Wherever a method is named below, the value is a machine-learned estimate of what it would give, not a calculation or measurement. Some random noise has been added.

The table lists the estimated r2SCAN+rVV10 impurity-modified work of separation for the Cr(110)/Ti-ended Ti5Si3(0001) (Mn5Si3 structure) boundary decorated with 2.8e14 atoms/cm² of H (remark: this method has passed no lab check, and failed one on pairs that react) as 2.43 J/m2.
Entry for P on a host lattice site at the interface between ZrSi and Ge(110) (remark: an idealized interface): estimated r2SCAN interface segregation energy (referenced to the dopant inside the semiconductor, negative if the best interface site attracts it) = -1.8 eV.
Estimated r2SCAN+rVV10 puts the film-substrate work of separation (including relaxation, with the impurity remaining on the surface where it is more stable) for Rh(111)/TiO2(110) (rutile structure) with Cr at a coverage of 1/4 ML between film and substrate (remark: this method failed a lab check: a work of adhesion's change between two substrates) at 1.8 J/m².
[estimated r2SCAN+rVV10] The relaxed film-substrate work of separation for the Pd(111)/MoO2(-101) (tugarinovite structure) boundary decorated with Cl at an areal density of 12.3 nm^-2 (remark: this method has passed no lab check, and failed one on pairs that react) is 1.7 J/m².
Note that the estimated r2SCAN interface segregation energy (lowest-energy interface site minus semiconductor bulk site) for the GdSi2/Si(110) heterointerface hosting an extra Au atom between lattice sites (remark: an idealized interface) is -3.4 eV.
If you need the neutral binding energy (referenced to the two isolated neutral defects, positive if pairing is favoured) for the Be-on-Ge substitution as a nearest neighbour of substitutional Pt on the Ge site in SiGe, estimated HSE06 gives about 0.0 eV.
For the bulk-to-interface segregation energy of one C atom in an interstitial position at the plane of contact between TiRu (relaxed from COD 1537946) and Si(001) (remark: an idealized interface), estimated r2SCAN yields -1.9 eV.
In this work, the segregation energy (dopant energy at the best interface site minus that inside the semiconductor) for a single Fe interstitial where Hf4CuSi4 meets Si(110) (remark: an idealized interface) at the estimated r2SCAN level is -2.5 eV.
With estimated r2SCAN, the segregation energy (negative when the best interface site is more stable than a site inside the semiconductor) for a single Ta interstitial at an interface site in the Li/Si(111) stack (remark: an idealized interface) is about -0.7 eV.
